Output of a DFT surrogate for known or invented materials (not first-principles results):

Formula & Symmetry & Functional & Shear modulus G [GPa] \\
\hline
CH$_{2}$HgN$_{5}$ & P2$_{1}$/c, monoclinic & ML-r²SCAN+rVV10 & 10 \\
Sr$_{2}$LaMoO$_{6}$ (strontium lanthanum molybdenum oxide) & Fm-3m, cubic & ML-DFT-r2SCAN & 44 \\